Estimated by a model fitted to DFT

Compound & Space group & System & Functional & Result \\
\hline
HfO2 & Pca21 & C on O's site next to Lu on Hf's site & ML-predicted HSE06 hybrid DFT & binding energy of the complex (positive if bound) for (C$_{\mathrm{O}}$–Lu$_{\mathrm{Hf}}$)$^{5+}$ formed from C$_{\mathrm{O}}^{6+}$ + Lu$_{\mathrm{Hf}}^{1-}$ 1.22 eV \\
alpha-quartz silicon dioxide & - & Ga at the O position next to Sn at the Si position (Ga$_{\mathrm{O}}$–Sn$_{\mathrm{Si}}$) & estimated HSE06 hybrid DFT & binding energy of the complex (positive if bound) for (Ga$_{\mathrm{O}}$–Sn$_{\mathrm{Si}}$)$^{0}$ formed from Ga$_{\mathrm{O}}^{0}$ + Sn$_{\mathrm{Si}}^{0}$ 1.43 eV \\
4H-SiC & P63mc & Te on Si's site next to Te on Si's site & surrogate HSE06 hybrid DFT & binding energy of the complex (positive if bound) for (Te$_{\mathrm{Si}}$–Te$_{\mathrm{Si}}$)$^{1+}$ formed from Te$_{\mathrm{Si}}^{0}$ + Te$_{\mathrm{Si}}^{1+}$ 0.4 eV \\
diamond cubic elemental silicon & - & vacancy next to Co in an interstitial position (V$_{\mathrm{Si}}$–Co$_{\mathrm{i}}$) & ML-estimated HSE06 hybrid DFT & binding energy of the complex (positive if bound) for (V$_{\mathrm{Si}}$–Co$_{\mathrm{i}}$)$^{1+}$ formed from V$_{\mathrm{Si}}^{0}$ + Co$_{\mathrm{i}}^{1+}$ 1.15 eV \\